Rough figures, taken from calculations and perturbed at random

## hexagonal La$_2$O$_3$, Si atom occupying a La lattice site neighboring a Ge atom occupying a La lattice site
approximate HSE results
remark: some electrons of Ge_La–Si_La(-4) may be the host's own; Ge_La–Si_La(-4) may not be converged; the host may rearrange around Ge_La–Si_La(-4)
(2-/4-) transition level above the valence band: 4.97 eV